Cr<sub>3</sub>C (011)/Sr<sub>2</sub>Sn (100) interface / ML-r2SCAN+rVV10 with HSE06 band edges (remark: this method failed a lab check) / Schottky barrier height for electrons 0.07 eV
Ni (110)/YN (100) interface / ML-r2SCAN+rVV10 with HSE06 band edges (remark: this method failed a lab check) / Schottky barrier height for electrons -0.05 eV
P63/mmc Ho(10-10) on P-3m1 SnSe2(0001) / ML-r2SCAN+rVV10 with HSE06 band edges (remark: this method failed a lab check; 4f levels left out) / Schottky barrier height for electrons 0.19 eV
P63/mmc Re(10-11) on Pnma Sr2Ge(100) / ML-r2SCAN+rVV10 with HSE06 band edges (remark: this method failed a lab check) / Schottky barrier height for electrons -0.02 eV
body-centered cubic W (110)/RbF (100) interface / ML-r2SCAN+rVV10 with HSE06 band edges (remark: this method failed a lab check) / Schottky barrier height for electrons 2.12 eV
Os (10-11)/ZnO (11-20) interface / ML-r2SCAN+rVV10 with HSE06 band edges (remark: this method failed a lab check) / Schottky barrier height for electrons 0.19 eV
FeCo (110)/NbBO<sub>4</sub> (100) interface / ML-r2SCAN+rVV10 with HSE06 band edges (remark: this method failed a lab check) / Schottky barrier height for electrons 0.71 eV
Cu (100)/SnS<sub>2</sub> (0001) interface / ML-r2SCAN+rVV10 with HSE06 band edges (remark: this method failed a lab check) / Schottky barrier height for electrons 0.50 eV
TiW (110) [bcc (110)]/ZrGeTe<sub>4</sub> (010) interface / ML-r2SCAN+rVV10 with HSE06 band edges (remark: this method failed a lab check) / Schottky barrier height for electrons 0.26 eV
Mn<sub>3</sub>Ga (112)/CaHI (001) interface / ML-r2SCAN+rVV10 with HSE06 band edges (remark: this method failed a lab check) / Schottky barrier height for electrons 1.08 eV
I41md NbAs(001) on I-42m NiSi3P4(102) / ML-r2SCAN+rVV10 with HSE06 band edges (remark: this method failed a lab check) / Schottky barrier height for electrons 0.55 eV
P63/mcm Zr5Si3(0001) on P42/mnm TiO2(101) / ML-r2SCAN+rVV10 with HSE06 band edges (remark: this method failed a lab check) / Schottky barrier height for electrons 0.43 eV